Approximate values from a learned model for materials that may not exist:

We ran ML-r²SCAN on largely disordered MoTl/a-HfSiO4 (remark: a learned potential made the glass) and found that its rigid work of separation is 0.5 J m⁻².

When scandium incorporated on the magnesium sublattice in MgCd3Te4 (P-43m, No. 215) is calculated with an ML model of the study of a defect (r²SCAN+rVV10, against HSE06's band edges, with one trapped carrier's self-interaction removed) (remark: further charges may be stable), the defect formation energy for a midgap Fermi level, minimized over the allowed atomic chemical potentials is 0.5 eV.

We ran ML-r²SCAN+rVV10 on a (01-13)-oriented Sr2LaSbS2 surface (P-3m1, No. 164) and found that its specific surface energy is 0.7 J m⁻².

We ran ML-r²SCAN on Sc2Sn2Ni3 (C2/m, No. 12) and found that its formation energy from the elements is -0.5 eV per atom.

We ran ML-r²SCAN on Li6Tc3Ir2WO18 (Fm-3m) and found that its predicted VBM–CBM gap is 0.0 eV.

We ran ML-r²SCAN on a learned potential's paths on oxygen vacancy (V_{O}) diffusion in SrMo8O24 (Pm-3, No. 200) (path: the easiest) and found that its diffusion energy barrier is 0.9 eV.

When a (0001)-oriented Na10Ca5Lu2Ti9 surface (R-3m, No. 166) is calculated with ML-r²SCAN, the specific surface energy is 0.2 J m⁻².

When CeVFeB6 (Imm2, No. 44) is calculated with ML-r²SCAN, the incompressibility is 225 GPa.